Predictions of a model fitted to DFT for known or invented materials (not calculations).

C4H6N2O4Se (P-1) / ML-r²SCAN+rVV10 / valence band DOS mass 8.6 m_e
Nd5NSe4 (R-3m) / ML-PBEsol / mean atomic volume 23.7 Å³/atom
La4CuAu2Ga intermetallic (P1) / ML-r2SCAN / reflectance at 450 nm 51.1 %
CeRu2Ge2 (cerium ruthenium germanide) (I4/mmm) / ML-r2SCAN / ε_2 at 1 eV excluding the intraband (Drude) term 25.1
NPd3Ca4 (I4/mmm) / ML-r2SCAN / average speed of sound 2.68 km/s
Fm-3m Ag(100) on F-43m GaP(110) / ML-r²SCAN+rVV10 with HSE06 band edges (remark: this method failed a lab check) / p-type barrier height 0.85 eV
orthorhombic Fe3Al2Si4 (001)/cubic Cu3VS4 (110) interface / ML-r²SCAN+rVV10 / minimum atom–atom distance between film and substrate 2.19 angstrom
K2MoO2F4 (C2/m) / ML-r²SCAN+rVV10 / bulk modulus B 31 GPa
CoPuS3 (cobalt plutonium sulfide) (P4/mmm) / ML-r2SCAN / E_form (SOC) -1.24 eV atom⁻¹
Mg8PtB2 (magnesium platinum boride) (C2/m) / ML-r2SCAN / ε_2 at 1 eV excluding the intraband (Drude) term 36.8
Cs2NaVF6 (cesium sodium vanadium fluoride) (R-3m) / ML-r²SCAN+U / minimum lattice thermal conductivity 0.707 W/m·K
Mg8In2Sn intermetallic (C2/m) / ML-r2SCAN / ε_2 at 0.5 eV excluding the intraband (Drude) term 121